A fitted model's guesses for materials that may not exist:

Formula & Space group & System & Theory & Remark & Result \\
\hline
TiB2(0001) (P6/mmm) grown on Sc2O3(110) (Ia-3) & - & - & ML-r2SCAN+rVV10 & this method failed a lab check & work of separation 2.15 J m-2 \\
non-crystalline Si0.51Y0.49O0.914N0.56 & - & - & ML-r2SCAN meta-GGA & a learned potential made the glass & energy of formation (E_form) -2.62 eV atom⁻¹ \\
P4/nmm LaOF(001) on R-3c GaBO3(10-11) & - & - & ML-r2SCAN+rVV10 with HSE06 band edges & - & valence band discontinuity ΔEv (positive if higher in the film) 1.30 eV \\
In4Sn3O12 & P-1 & interstitial H & an ML model of the study of a defect (r2SCAN, against HSE06's band edges) & further charges may be stable & ΔHf of the defect at EF = E_VBM + Eg/2 in its most favorable growth limit -0.87 eV \\
amorphous In78Sn14Zr8 oxide & - & - & ML-r2SCAN meta-GGA & a learned potential made the glass & static k value 16.7 \\
AuGe & Pnma & (001) surface & ML-r2SCAN+rVV10 & - & work function Φ 4.62 eV \\
Tl3SbCl6 & P21/c, #14 & - & ML-r2SCAN+rVV10 & - & estimated energy band gap 2.45 eV \\
film of Sr2Nb5O9(001) (P4/mmm) on BaHfN2(001) (P4/nmm) & - & - & ML-r2SCAN+rVV10 with HSE06 band edges & this method failed a lab check & Schottky barrier Φn 0.39 eV \\
lithium metasilicate-structured Li2SiO3(100)/Ag(111) interface & - & - & ML-r2SCAN+rVV10 & this method failed a lab check & work of separation 0.44 J m-2 \\
non-crystalline (La2O3)0.923(TiO2)0.077 & - & - & ML-r2SCAN with HSE06's shift & a learned potential made the glass; this method failed a lab check & estimated optical band gap (Tauc) 4.77 eV \\
InGa3O6 & P-1, #2 & magnesium-on-gallium substitution (Mg_Ga) & ML-HSE06 hybrid DFT & further charges may be stable & (+/0) defect level above the top of the valence band 0.33 eV \\
Sr3B2TiO8 & I4/m, #87 & - & ML-r2SCAN meta-GGA & - & me* 2.23 m_0 \\